Estimates, from a fitted model

Columns: ML-estimated coefficient of thermal conductivity [W/(m K)]; ML-estimated melting point T_m [K]
K2Sn(AsSe3)2 (P-3): 0.80, 753
Yb₃Sc₅O₁₂ (Ia3̄d, cubic): 5.4, 2564
MnPPt: 6.0, 1327
Bi₃NiTi₅: 3.8, 1479
GeNF: 15, 1198
Na2Be3Te3O9F2: 1.7, 1045
HfSe: 6.5, 2428
NdClO₄: 1.9, 952
Si₃N₃.₉₇Li₀.₀₃: 53, 2294
Pr₄Mn₂Sb₅: 1.9, 1640
Bi2Cl9Rb3: 0.37, 848
SrAs₃O₅ (P6₃/mcm, hexagonal): 2.1, 996
Cl₂OPtSe: 2.5, 606
SmSeFO₃: 1.6, 1216
Nb₄GaO₈: 2.4, 1884
Sr₃ZrF₁₀: 1.6, 1354